# A fitted model's guesses for materials that may not exist (not first-principles results)

With ML-r2SCAN, we obtain for Sr2Al6Te3O8 in R3 an average lattice thermal conductivity κL at 300 K without isotope scattering (Boltzmann transport equation, r2SCAN) of 1.80 W/mK. With ML-r2SCAN+U, we obtain for Zn5Mn8AcO15 in C2/m, No. 12 (T = 300 K) a monoisotopic lattice thermal conductivity of 5.1 W/mK.